Surrogate-model predictions

bulk hexagonal BN, C on the N sublattice directly beside Si substituting for B / ML-predicted HSE06 (remark: shallow levels aren't counted) / charge transition level (+1/0) below the conduction band minimum 4.85 eV
bulk 2H-WS2, complex of a Cl atom occupying a S site and P in place of one S atom / ML-estimated HSE06 / complex binding energy for total charge 0 0.56 eV
wurtzite AlN (space group P63mc), Ca on Al's site next to Fe on Al's site / ML-HSE06 / binding energy (positive if they attract) (Ca_Al(+1) + Fe_Al(0) → Ca_Al–Fe_Al(+1)) 0.44 eV
MoS2, Lu atom at an interstitial site [+1], bulk 2H / estimated r2SCAN / migration barrier 1.59 eV
3C-SiC, complex of substitutional Be on the Si sublattice and a La atom occupying a Si site / estimated HSE06 (remark: shallow levels aren't counted) / E_C − ε(-1/-2) 0.62 eV
silicon, P on the Si site beside Ag on the Si site / ML-HSE06 (remark: shallow levels aren't counted) / transition level for +1/0 relative to the VBM 0.31 eV
ZrO2 (space group P21/c), interstitial boron diffusion, monoclinic, charge -1 / ML-HSE06 / kinetic barrier to long-range diffusion 1.76 eV
InGaZnO4 (space group P2/m), one F atom in an interstitial position as a nearest neighbour of Y on the In sublattice, an ordered alloy / estimated HSE06 (remark: shallow levels aren't counted) / E(+1/0) − E_VBM 0.39 eV
HfSiO4 (space group I41/amd), Al on Si's site next to Sr on Hf's site / estimated HSE06 (remark: shallow levels aren't counted) / -2/-3 thermodynamic level below the CBM 5.45 eV
α-Al2O3, interstitial Cu atom as a nearest neighbour of one Fe atom in place of a host Al atom / ML-predicted HSE06 (remark: shallow levels aren't counted) / ε(+1/0) − E_V 3.68 eV
beta-Si3N4 (space group P63/m), Sr_Si-H_i complex / ML-predicted HSE06 / binding energy (positive if they attract) (between neutral defects) 4.33 eV
fluorite CaF2, substitutional C on the F site next to an interstitial H atom / estimated HSE06 / binding energy of the complex formed via C_F(+3) + H_i(+1) → C_F–H_i(+4) 0.67 eV
β-Ga2O3, nearest-neighbor pair of Mo on the Ga site and an In atom occupying a Ga site / surrogate HSE06 / binding energy (positive if they attract) (Fermi level at mid-gap) -0.01 eV
zinc-blende SiGe, As_Si-Co_Ge complex, an ordered alloy / ML-HSE06 / binding energy evaluated at the conduction band's bottom 0.81 eV
zinc-blende GaP, Ni_i interstitial beside a vacant P site / surrogate HSE06 / binding energy evaluated at the valence band's top 0.18 eV
α-quartz SiO2, Te at a site normally held by O adjacent to the Zr-on-Si substitution / ML-HSE06 / charge-conserving binding energy for Te_O(0) + Zr_Si(0) → Te_O–Zr_Si(0) 0.49 eV
Ge (space group Fd-3m), Mn_Ge bound to a nearest-neighbour Ge vacancy [0], diamond-cubic / surrogate HSE06 / migration enthalpy 0.97 eV
wurtzite GaN (space group P63mc), B on Ga's site next to interstitial vanadium (V, which isn't a vacancy) / ML-predicted HSE06 (remark: shallow levels aren't counted) / (+2/+1) thermodynamic transition level above the valence band edge 1.96 eV
rock-salt MgO, nearest-neighbor pair of substitutional Hf on the Mg sublattice and Ga substituting for Mg / estimated HSE06 / binding energy associated with Ga_Mg(+1) + Hf_Mg(+2) → Ga_Mg–Hf_Mg(+3) -0.71 eV
monoclinic HfO2, nearest-neighbour pair of the In_Hf substitutional defect and K on the Hf sublattice / ML-predicted HSE06 (remark: shallow levels aren't counted) / thermodynamic charge transition level (-1/-2) from the valence band 1.28 eV
rutile SnO2, one Ba atom in place of a host Sn atom with an interstitial K atom as its nearest neighbour / ML-predicted HSE06 (remark: shallow levels aren't counted) / transition level for 0/-1 relative to the VBM 0.98 eV
Nb (space group Im-3m), Re_Nb + V_Nb complex, bcc / ML-predicted r2SCAN / long-range migration barrier 1.64 eV
Hf0.5Zr0.5O2 in hafnia's polar orthorhombic form, with Hf and Zr in alternate (001) planes, Ti_Zr substitutional defect and Ga at a site normally held by Hf side by side / ML-HSE06 (remark: shallow levels aren't counted) / thermodynamic +2/+1 level above the valence band 0.4 eV
In0.5Ga0.5As, with In and Ga in alternate (001) planes (the real alloy is mostly random), N_i interstitial beside Te on the As site / surrogate HSE06 / complex binding energy with E_F at the conduction band's bottom 0.53 eV